orthorhombic Sb$_{3}$W$_{2}$O$_{12}$ [Pbcn] was studied in ML-r2SCAN shifted to the HSE06 gap, where its refractive index n (λ = 589 nm) equals 2.21.
orthorhombic Zr$_{6}$NbZn$_{5}$ [Immm] was studied in ML-r²SCAN, where its average interband ε₂ between 800 and 2500 nm equals 34.7.
Sc4TiZn [P4/mmm] was studied in ML-r²SCAN, where its ε$_{2}$ at 1.5 eV excluding the intraband (Drude) term equals 20.6.
Within ML-r²SCAN, CuGaSeO [Pmm2] is found to have a net spin moment of 0.000 Bohr magnetons per atom.